Learned estimates of DFT results (not simulated directly).

tetragonal K₂RbCa₂Cl₇ (potassium rubidium calcium chloride) [I4/mmm] by ML-r²SCAN+rVV10 shifted to the HSE06 gap → V_d 47.4
ScAsS4 [P-1] by ML-r²SCAN+rVV10 shifted to the HSE06 gap → V_d 9.8
orthorhombic C₂Na₆KN₄O₄P [Fdd2] by ML-r²SCAN+rVV10 shifted to the HSE06 gap → V_d 32.7
monoclinic AlC₄N₂H₄Cl₃ [C2/c] by ML-r²SCAN+rVV10 shifted to the HSE06 gap → V_d 29.4
rhombohedral AcMnC₂O₆ [R-3] by ML-r²SCAN+U shifted to the HSE06 gap → V_d 47.8
orthorhombic RbCa₂Cl₅ (rubidium calcium chloride) [Immm] by ML-r²SCAN+rVV10 shifted to the HSE06 gap → V_d 47.0
monoclinic Rb₃Ba₂PuO₆ (rubidium barium plutonium oxide) [C2/m] by ML-r²SCAN shifted to the HSE06 gap → V_d 31.4
trigonal KCuPtF₆ (potassium copper platinum fluoride) [P312] by ML-r²SCAN shifted to the HSE06 gap → V_d 6.04
triclinic Ga₂O₅Sc [P-1] by ML-r²SCAN shifted to the HSE06 gap → V_d 38.5
trigonal CsSrCrH₆ (cesium strontium chromium hydride) [P3m1] by ML-r²SCAN shifted to the HSE06 gap → V_d 28.1
hexagonal Ce₃SnAlS₇ (cerium tin aluminum sulfide) [P6₃] by ML-r²SCAN shifted to the HSE06 gap → V_d 16.7
BaZn2O2Cl2 [P4/mbm] by ML-r²SCAN shifted to the HSE06 gap → V_d 40.9
orthorhombic K₂LuWO₈P [Ibca] by ML-r²SCAN shifted to the HSE06 gap → V_d 48.5
trigonal MgMn₂Br₆ (magnesium manganese bromide) [P-31m] by ML-r²SCAN+U+rVV10 shifted to the HSE06 gap → V_d 32.7
rhombohedral K₈HBr₃Cl₄ [R-3m] by ML-r²SCAN+rVV10 shifted to the HSE06 gap → V_d 35.5
orthorhombic Cu₄Ge₃TiO₁₂ [Pmm2] by ML-r²SCAN+rVV10 shifted to the HSE06 gap → V_d 24.6
tetragonal KRb₄I₅ (potassium rubidium iodide) [I4/mmm] by ML-r²SCAN+rVV10 shifted to the HSE06 gap → V_d 27.8
monoclinic C₁₂H₁₆Cl₂O₂ [P2₁/c] by ML-r²SCAN+rVV10 shifted to the HSE06 gap → V_d 27.0
C18H32As4O4 [P-1] by ML-r²SCAN+rVV10 shifted to the HSE06 gap → V_d 34.2
monoclinic Cd₃Sr₂Ba₂Sb₂Te₁₂ [C2/c] by ML-r²SCAN shifted to the HSE06 gap → V_d 6.25
C6H2Br2SF [P21/c] by ML-r²SCAN+rVV10 shifted to the HSE06 gap → V_d 16.0
cubic Rb₂PtUO₆ (rubidium platinum uranium oxide) [Fm-3m] by ML-r²SCAN shifted to the HSE06 gap → V_d 8.2
hexagonal Rb₃Rh₂H₉ (rubidium rhodium hydride) [P6₃/mmc] by ML-r²SCAN shifted to the HSE06 gap → V_d 17.2
orthorhombic Er₁₀Si₃Ge₂Se₅O₂₀ [Pmc2₁] by ML-r²SCAN shifted to the HSE06 gap → V_d 23.9
triclinic C₉H₁₂N₄O₃ [P-1] by ML-r²SCAN+rVV10 shifted to the HSE06 gap → V_d 22.5
Na6Ca5NpGaBr12Cl8 [P-1] by ML-r²SCAN+rVV10 shifted to the HSE06 gap → V_d 34.4
trigonal Cs₂PuF₆ (cesium plutonium fluoride) [P-3m1] by ML-r²SCAN shifted to the HSE06 gap → V_d 81
LiYbSiO4 [Pnma] by ML-r²SCAN shifted to the HSE06 gap → V_d 75
monoclinic Al₂RaGe₂O₈ [C2/c] by ML-r²SCAN shifted to the HSE06 gap → V_d 60.1
triclinic ScPuP₂O₈ [P-1] by ML-r²SCAN+U shifted to the HSE06 gap → V_d 50.5
Ca4At3I3Cl2 [C2] by ML-r²SCAN+rVV10 shifted to the HSE06 gap → V_d 22.6
monoclinic AlTlAs₂S₇ [C2] by ML-r²SCAN shifted to the HSE06 gap → V_d 10.3